ML estimates for materials that may not exist (not calculations).

* As₂Y₃Si₄(100) surface (space group P2₁/c, monoclinic): ML-r2SCAN meta-GGA E_surf 0.79 J m⁻²
* Y₆InSe₅ (space group C2/m, monoclinic): ML-r2SCAN+rVV10 formation enthalpy -1.84 eV atom⁻¹
* CaBe₂N₂ (space group P-1, triclinic), point defect V(N): ML-r2SCAN with HSE06 band edges (remark: further charges may be stable) (+1/0) charge transition level above the VBM 3.23 eV
* NiPd3O4 (space group Pnnm): ML-r2SCAN meta-GGA estimated bandgap 0.06 eV
* ScYO3 (space group R3c), Sc vacancy, in the growth that favours it most: ML-r2SCAN with HSE06 band edges (remark: further charges may be stable) defect formation enthalpy with the Fermi energy at midgap 0.85 eV
* Y2GeBi4Te10 (space group Pnma), neutral Bi vacancy, Bi-rich: ML-r2SCAN+rVV10 ΔEf 1.42 eV
* TiGa₃ contact on InGaAs₂(110): ML-r2SCAN with HSE06 band edges (remark: this method failed a lab check) Schottky barrier to the conduction band -0.10 eV
* amorphous Se46Ga19Sb10Te25: ML-r2SCAN+rVV10 (remark: a learned potential made the glass) density (d) 5.11 g/cm3
* ScGa contact on AlN(000-1): ML-r2SCAN with HSE06 band edges (remark: this method failed a lab check) Schottky barrier to the conduction band 2.05 eV
* YCuGe (space group Pnma): ML-r2SCAN meta-GGA intrinsic resistivity at 300 K 51 μΩ cm
* P in Pd at 800 K: ML-r2SCAN meta-GGA intergranular segregation free energy -1.25 eV
* SrPd₂GaAl (space group P4/nmm, tetragonal): ML-r2SCAN meta-GGA plasma frequency 5.07 eV
* HfSi contact on AlSb(110): ML-r2SCAN with HSE06 band edges (remark: this method failed a lab check) Schottky barrier to the conduction band 0.85 eV
* Sr₂GaCoF₁₂ (space group P2₁, monoclinic): ML-r2SCAN+U mh* 14.7 m0
* AsSeF (space group P-3m1), at 300 K: ML-r2SCAN+rVV10 κL (isotopically pure) 2.40 W/(m K)
* AlTa₃N₆ (space group P2₁/c, monoclinic): ML-r2SCAN meta-GGA (remark: without LO-TO splitting) highest-frequency Γ mode without LO–TO splitting 810 cm^-1